Properties predicted by machine learning for materials that may not exist

Q: What does ML-r²SCAN+U give for Ni9V2O12 (space group C2/m)?
A: The predicted E$_{gap}$ is 1.27 eV.